Machine-learning estimates, not calculations

Crystal, Symmetry, Case, Functional, Migration barrier [eV]
GaSb, F-43m, "Ru migration by the interstitial mechanism, zinc-blende, charge +4", ML-predicted DFT-r2SCAN, 1.34
AlN, P63mc, "Ar migration by the interstitial mechanism, wurtzite, charge 0", ML-DFT-r2SCAN, 0.98